Estimates, from a fitted model

# ML-estimated shear modulus [GPa]; ML-estimated incompressibility [GPa]; ML-estimated Debye characteristic temperature [K]; ML-estimated melting temperature [K]
Fe3AlTeN 46 95 315 1362
MnS0.04Se0.96 (Fm-3m, no. 225) 30 59 271 1652
Ga2InN 37 72 263 762
K2GaTe4P 9 17.1 144 855
Ta5Hg2In 63 171 218 1804
Lu2CoO4 69 162 378 2308
MnTiV 57 154 407 1638
Co3Sn4 60 122 317 1183
Sr0.98Ba0.02AgF3 22 63 268 1094
FeSnSi 79 131 428 1196
Yb3Ge5 38 71 255 1331
Sr2TeRuO6 40 110 340 1569